Estimates, from a fitted model

compound | ML-estimated energy gap [eV]
PbZr0.69Ti0.31O3, 3.69
CsEu(TeO3)2, 2.60
Sn2CoO2, 0.99
NdSc0.96La0.04O3, 5.58
RbGaTe2, 1.70
RbI3, 1.69
Li2BaGe0.8Sn0.2S4, 3.42
K0.97Rb0.03B5PbO9, 3.11
Co2.55O4Zn0.45, 1.72
Tl2Be2Si2O7, 4.65
Hg7.5As0.03P3.97Cl6, 2.06
CoC2(SeN)2, 2.91
K3Ag9P4O16, 2.93
Pd4InTaS9, 1.01
Sr3NdInSe6, 2.30
Sr3GeI2, 1.34
Cs2Se3Hg3O, 1.91
NaGa2AgSe4 (space group I-42d), 2.05
Cd0.2Ga0.8Sb0.9Te0.1, 0.66
La2O2.8S0.2, 4.67
CH5Ge2SnBr3, 2.69
C0.94N0.06, 1.76
Cr0.2S0.8F6, 4.45
Si3N3.9P0.1 (space group P31c, trigonal), 5.48
Na0.8Ag0.2I, 4.17
Cd0.92Mn0.08F2 (space group Pnma, orthorhombic), 5.88
Yb2AlFeO6, 2.77
La1.95V0.05O3 (space group P-3m1, trigonal), 4.14
MgSnAs2, 1.11
Cu1.79Zn0.21O, 2.07
GeTe0.92Se0.08, 0.65
Tl2Sn(AsN3)2, 1.90